CaSnPO₅ (100) (space group No. 15), from the bulk band edges
functional: ML-r2SCAN+U
ionization energy: 5.61 eV

NaNbO₃/PbTiO₃ interface on K₀.₅Na₀.₅TaO₃(001)
functional: an ML model of a dielectric-dependent hybrid+SOC
remark: this method failed a lab check
conduction band offset Ec(PbTiO₃) − Ec(NaNbO₃): 0.25 eV